Estimates for ideal, clean interfaces

ML-predicted r2SCAN+rVV10 run on P63/mmc NiSb(10-11) on P21/c NdS2(100) (remark: this method failed a lab check: work of separation) finished: ideal work of separation (W_sep) = 1.4 J/m2
ML-predicted r2SCAN+rVV10 run on copper gallium diselenide (110) (I-42d)/zinc germanium phosphide (110) (I-42d) interface finished: ideal work of separation (W_sep) = 1.55 J/m2
ML-predicted r2SCAN+rVV10 run on BaAg5(11-21) (P6/mmm)/V3Ge(100) (Pm-3n) interface finished: ideal work of separation (W_sep) = 2.1 J/m2
ML-predicted r2SCAN+rVV10 run on hafnium oxide (111) (Fm-3m)/lanthanum niobate (110) (C2/c) interface finished: ideal work of separation (W_sep) = 1.28 J/m2
ML-predicted r2SCAN+rVV10 run on ruthenium aluminide (110) (Pm-3m)/yttrium monoselenide (100) (Fm-3m) interface finished: ideal work of separation (W_sep) = 2.16 J/m2
ML-predicted r2SCAN+rVV10 run on thorium monophosphide (100) (Fm-3m)/KSnAs(10-10) (P6_3mc) interface (remark: this method failed a lab check: work of separation) finished: ideal work of separation (W_sep) = 0.86 J/m2
ML-predicted r2SCAN+rVV10 run on thallium(0001)/CrB-structured yttrium monosilicide (111) interface (remark: this method has passed no lab check, and failed one on pairs that react) finished: separation work = 1.12 J/m2
ML-predicted r2SCAN+rVV10 run on thorium monoselenide (100) (Fm-3m)/trinickel silicide (100) (Pm-3m) interface finished: ideal work of separation (W_sep) = 3.04 J/m2
ML-predicted r2SCAN+rVV10 run on pentatungsten trisilicide (100) (I4/mcm)/scandium tantalate (010) (P2/c) interface (remark: this method failed a lab check: work of separation) finished: ideal work of separation (W_sep) = 1.58 J/m2
ML-predicted r2SCAN+rVV10 run on Pnma LaInO3(100) on Pnma YScO3(001) finished: ideal work of separation (W_sep) = 2.7 J/m2
ML-predicted r2SCAN+rVV10 run on actinium dihydride (111) (Fm-3m)/lithium peroxide (10-10) (P6_3/mmc) interface (remark: this method failed a lab check: work of separation) finished: ideal work of separation (W_sep) = 1.29 J/m2
ML-predicted r2SCAN+rVV10 run on palladium silicide (10-10) (P-62m)/indium oxyfluoride (011) (Fddd) interface (remark: this method failed a lab check: work of separation) finished: ideal work of separation (W_sep) = 1.42 J/m2
ML-predicted r2SCAN+rVV10 run on F-43m TaRuSb(100) on F-43m CdS(110) finished: ideal work of separation (W_sep) = 1.45 J/m2
ML-predicted r2SCAN+rVV10 run on Fm-3m TaN(100) on Cmc21 WP2(010) finished: ideal work of separation (W_sep) = 1.91 J/m2
ML-predicted r2SCAN+rVV10 run on aluminum(001)/spinel-structured zinc aluminate (001) interface (remark: this method failed a lab check: a work of adhesion's change between two substrates) finished: separation work = 1.26 J/m2
ML-predicted r2SCAN+rVV10 run on niobium nitride (10-12) (P-6m2)/AuSn4(010) (Ccce) interface finished: ideal work of separation (W_sep) = 2.81 J/m2
ML-predicted r2SCAN+rVV10 run on SmRh(110) (Pm-3m)/boron nitride (110) (F-43m) interface (remark: this method failed a lab check: work of separation) finished: ideal work of separation (W_sep) = 1.87 J/m2
ML-predicted r2SCAN+rVV10 run on TmIn3(100) (Pm-3m)/calcium bromide (010) (Pnnm) interface (remark: this method failed a lab check: work of separation) finished: ideal work of separation (W_sep) = 0.46 J/m2
ML-predicted r2SCAN+rVV10 run on P63/mmc InSe(0001) on Fm-3m MgO(100) finished: ideal work of separation (W_sep) = 0.28 J/m2
ML-predicted r2SCAN+rVV10 run on LiPd(0001) (P-6m2)/SrCaGe(001) (Pnma) interface (remark: this method failed a lab check: work of separation) finished: ideal work of separation (W_sep) = 1.95 J/m2
ML-predicted r2SCAN+rVV10 run on Cmcm ZrSi2(010) on Cmcm Al2TiO5(010) (remark: this method failed a lab check: work of separation) finished: ideal work of separation (W_sep) = 1.59 J/m2
ML-predicted r2SCAN+rVV10 run on strontium titanate (100) (Pm-3m)/NaRhO2(10-14) (R-3m) interface finished: ideal work of separation (W_sep) = 1.53 J/m2
ML-predicted r2SCAN+rVV10 run on ruthenium(10-10) (P6_3/mmc)/vanadium aluminum carbide (0001) (P6_3/mmc) interface finished: ideal work of separation (W_sep) = 6 J/m2
ML-predicted r2SCAN+rVV10 run on Pm-3m TmAu(100) on Fm-3m Co(111) finished: ideal work of separation (W_sep) = 3.51 J/m2